Values estimated by a neural network for possibly hypothetical materials (not first-principles results):

Calculations on crystalline Bi/amorphous ZrO2, with 7 interfacial O atoms per nm² with ML-r2SCAN (remark: a learned potential made the glass; this method failed a lab check) yield a metal gate effective work function of 5.0 eV.

Calculations on CuNi on amorphous ZrO2 with ML-r2SCAN (remark: a learned potential made the glass; this method failed a lab check) yield a metal gate effective work function of 4.2 eV.

Calculations on TaV on amorphous HfO2 with 4.5 O/nm² between them with ML-r2SCAN (remark: a learned potential made the glass; this method failed a lab check) yield a metal gate effective work function of 4.0 eV.

With ML-r2SCAN, we obtain for TcSi/amorphous ZrO2 (remark: a learned potential made the glass; this method failed a lab check) a metal gate effective work function of 4.1 eV.

With ML-r2SCAN, we obtain for crystalline Mo3NbN4/amorphous HfO2, with 4.5 interfacial O atoms per nm² (remark: a learned potential made the glass; this method failed a lab check) a metal gate effective work function of 4.9 eV.

With ML-r2SCAN, we obtain for Cu3Tc/amorphous Al2O3 (remark: a learned potential made the glass; this method failed a lab check) a metal gate effective work function of 4.1 eV.

With ML-r2SCAN, we obtain for crystalline Ta/amorphous HfSiO4, with 4.5 interfacial O atoms per nm² (remark: a learned potential made the glass; this method failed a lab check) a metal gate effective work function of 4.2 eV.

With ML-r2SCAN, we obtain for largely disordered ReTl on amorphous Al2O3 with 4.5 O/nm² between them (remark: a learned potential made the glass; this method failed a lab check) a metal gate effective work function of 4.7 eV.

Calculations on crystalline Nb3VC4/amorphous Al2O3 with ML-r2SCAN (remark: a learned potential made the glass; this method failed a lab check) yield a metal gate effective work function of 4.1 eV.

Calculations on crystalline Mo3Ni/amorphous SiO2 with ML-r2SCAN (remark: a learned potential made the glass; this method failed a lab check) yield a metal gate effective work function of 4.2 eV.

With ML-r2SCAN, we obtain for Y3Ba/amorphous Al2O3 (remark: a learned potential made the glass; this method failed a lab check) a metal gate effective work function of 3.3 eV.

With ML-r2SCAN, we obtain for crystalline Hf3WC4 on amorphous HfO2 (remark: a learned potential made the glass; this method failed a lab check) a metal gate effective work function of 4.0 eV.